# Properties predicted by machine learning for known or invented materials

ML-r²SCAN+U run on Co5Ba5O14 (No. 5), V_Ba^{0}, under barium-rich conditions finished: E_f = 8.59 eV
ML-DFT (r2SCAN) run on Ba13B66 (No. 123), (001)-oriented surface finished: DFT-r2SCAN adsorption energy of atomic nitrogen = -0.64 eV
ML-DFT (r2SCAN) run on Hf2ThO6 (No. 15) finished: ΔHf = -3.86 eV atom⁻¹
an ML model of the study of a defect (r²SCAN, against HSE06's band edges) run on Ga5La3O12 (No. 230), Ca_Ga (remark: further charges may be stable) finished: defect formation enthalpy at mid-gap EF under the growth conditions most favourable to the defect = 0.96 eV
ML-DFT (r2SCAN) run on Ca2Si3Ni26As6N6 (No. 189) finished: ΔHf = -0.35 eV atom⁻¹
ML-r²SCAN, from the Fermi surface run on MnCa3N (No. 63) finished: mean intraband plasma frequency = 2.12 eV
ML-r²SCAN+rVV10 run on Na(111)/CuInTe2(103) junction (remark: this method failed a lab check) finished: ideal work of separation (W_sep) = 1.20 J m-2
ML-DFT (r2SCAN) run on Ac2GeTi2O8 (No. 60) finished: me* = 3.6 m0